Estimates from a network trained on simulations for materials that may not exist

ML-PBEsol + SOC gives La6PtTe2 (P-62m) a bulk resistivity at room temperature of 160 uOhm cm. ML-r²SCAN+rVV10 gives single-layer WSi2N4 in contact with HfSiS an unrelaxed work of adhesion of 0.3 J m⁻². an ML model of a dielectric-dependent hybrid + SOC predicts that the La0.5Y0.5InO3/NaTa0.25Sb0.75O3 heterojunction on PrScO3(001) (remark: this method failed a lab check) has an Ec(NaTa0.25Sb0.75O3) - Ec(La0.5Y0.5InO3) of -1.9 eV. ML-r²SCAN+rVV10 predicts that a-Ti0.56Hf0.44Ox (remark: a learned potential made the glass) has a density ρ of 6.5 g/cm³.